Estimates for ideal, clean interfaces

Na(110) on B-ended MgB2(0001) (aluminium diboride structure); estimated r2SCAN+rVV10 (remark: this method has passed no lab check, and failed one on pairs that react); ideal work of separation (W<sub>sep</sub>): 2.22 J m⁻²
Pm-3m TbHg(100)/Immm CsO(010) interface; estimated r2SCAN+rVV10 (remark: this method failed a lab check: work of separation); separation work: 2.23 J m⁻²
P63/m Nb3Te4(10-10) on Pm-3m TmTl(110); estimated r2SCAN+rVV10; separation work: 1.65 J m⁻²
P-62m TaN(10-11) on Cmcm CrB(111); estimated r2SCAN+rVV10; separation work: 3.48 J m⁻²